Surrogate-model predictions

[surrogate HSE06] 3C-SiC [F-43m], Ge_Si-H_i complex: binding energy (positive if they attract) (Fermi level at the conduction band's bottom) = -0.09 eV